# Approximate values from a learned model for possibly hypothetical materials

| crystal | symmetry | case | theory | remark | result |
|---|---|---|---|---|---|
| hexagonal perovskite Ba5Nb4O15 | - | O vacancy hopping, ion charge: -2, path: the easiest | ML-HSE06 on a learned potential's paths | - | barrier height for migration 1.0 eV |
| amorphous Zr25.7Hf12.1O35.5N26.7 | - | - | ML-r²SCAN | a learned potential made the glass | static dielectric constant 28 |
| zirconium carbide/zinc sulfide (001) stack | - | - | ML-r²SCAN | - | interface energy -0.2 J/m2 |
| Pd-terminated PdCoO2 (0001)–gold (001) interface | - | - | ML-r2SCAN+rVV10 | this method failed a lab check | work of separation 3.5 J/m2 |
| TiO2 | P21/c | Ta on Ti's site | ML-PBE0 | further charges may be stable | (+/0) charge transition level above the VBM 3.5 eV |
| YCo5 on c-BN(001) | - | - | ML-r²SCAN | - | interface energy 3.5 J/m2 |
| HgMnF6 | R-3 | - | ML-r2SCAN+U | - | ΔHf -2.2 eV per atom |
| Sc2Ge4As3N9 | P-1 | (01-1) surface | ML-r²SCAN | - | surface formation energy 0.9 J/m2 |
| Eu3Cu3AlZn2 | Cmc21 | (310) slab | ML-r²SCAN | - | surface formation energy 0.9 J/m2 |
| BaRa2Ge3O9 | C2/c | - | ML-r2SCAN+rVV10 | - | ΔHf -2.5 eV per atom |
| Ru2CuGa | Pbam | Ru interstitial migration, path: the easiest | ML-r2SCAN on a learned potential's paths | - | barrier height for migration 0.5 eV |
| amorphous cobalt-lanthanum-gallium-boron (74 at.% Co, 10 at.% La, 7 at.% Ga and 9 at.% B) | - | - | ML-r²SCAN | a learned potential made the glass | formation energy per atom 0.0 eV per atom |
| SrNi2(PO4)2 | P-1 | (010) surface, from the bulk band edges | ML-r2SCAN+U | - | VBM depth below vacuum 6.8 eV |
| Tc4TaN5 | C2/m | (31-2) slab | ML-r²SCAN | - | surface formation energy 1.6 J/m2 |
| amorphous In35Ga31Sn22Zn12 oxide | - | - | ML-r2SCAN+rVV10 | a learned potential made the glass | gravimetric density 6.3 g cm⁻³ |
| MnIrTe4 in bilayer form | - | - | ML-r2SCAN+rVV10 | this method failed a lab check | work of separation 0.54 J/m2 |
| Rb3LiU2Se6 | C2/m | (100) slab | ML-RPBE | - | ΔE_COOH* (RPBE) -0.2 eV |
| MgScAlO4 | Imma | - | ML-r²SCAN | - | B0 182 GPa |
| Zn0.875Cd0.125Se0.1875Te0.8125/Cd0.75Mg0.25S0.5Se0.5 heterojunction, pseudomorphic on GaSb(001) | - | - | ML-HSE06+SOC | this method failed a lab check | VBM of Zn0.875Cd0.125Se0.1875Te0.8125 relative to Cd0.75Mg0.25S0.5Se0.5 1.0 eV |
| Nb4MoGaC2 | P-6m2 | - | ML-r²SCAN | - | shear elastic modulus 113 GPa |
| sodium/diamond (001) stack | - | - | ML-r2SCAN with HSE06 band edges | this method failed a lab check | n-type barrier height 4.1 eV |
| PbTiO3/BiInO3 on SrHf0.5Sn0.5O3(001) | - | - | an ML model of a dielectric-dependent hybrid+SOC | this method failed a lab check | VBM of PbTiO3 relative to BiInO3 0.3 eV |
| Ga3InAs4 | I-42m | (001) slab, from the bulk band edges | ML-HSE06 | - | VBM depth below vacuum 5.0 eV |
| Th5Pd2 | C2/c | (11-1) slab | ML-r²SCAN | - | work function Φ 3.2 eV |